Estimated by a model fitted to DFT

[ML-estimated r2SCAN+rVV10] Ru₇B₃(0001)/Rb₂SnCl₆(111) (remark: this method failed a lab check: work of separation): work of separation = 1.32 J/m²
[ML-estimated r2SCAN+rVV10] CaO(001)/Ga(010) interface (remark: this method failed a lab check: a work of adhesion's change between two substrates): work of separation = 0.68 J/m²
[ML-estimated r2SCAN+rVV10] K(110)/La₂SiO₅(010) (remark: this method failed a lab check: work of separation): work of separation = 0.55 J/m²
[ML-estimated r2SCAN+rVV10] Fm-3m CeO2(110) on Cmcm BaPdS2(110): work of separation = 0.91 J/m²